Estimated by a model fitted to DFT

ML-predicted r2SCAN+rVV10 predicts that Nb4O5(100) [P42/nmc]/Pd20Te7(01-12) [R-3] has a W_sep of 2.96 J/m^2.

ML-predicted r2SCAN+rVV10 gives Im-3m Mo(100) on P-421c Pd4S(001) a W_sep of 4.75 J/m^2.

ML-predicted r2SCAN+rVV10 gives Fm-3m InTe(100) on Pnma GeS(100) (remark: this method failed a lab check: work of separation) a W_sep of 0.42 J/m^2.

ML-predicted r2SCAN+rVV10 gives Re(0001) [P63/mmc]/CsF(100) [Fm-3m] (remark: this method failed a lab check: work of separation) a W_sep of 0.5 J/m^2.

ML-predicted r2SCAN+rVV10 predicts that AlB2(10-12) [P6/mmm]/MoTe2(001) [P21/m] has a W_sep of 0.74 J/m^2.

ML-predicted r2SCAN+rVV10 predicts that Sr4As2O(001) [I4/mmm]/GaGeTe(0001) [R-3m] has a W_sep of 0.39 J/m^2.

ML-predicted r2SCAN+rVV10 gives Hf3Te2(001) [I4/mmm]/LaRu2(110) [Fd-3m] a W_sep of 1.62 J/m^2.

ML-predicted r2SCAN+rVV10 predicts that Au(110) [Fm-3m]/AgCoO2(10-10) [P63/mmc] (remark: this method failed a lab check: work of separation) has a W_sep of 1.29 J/m^2.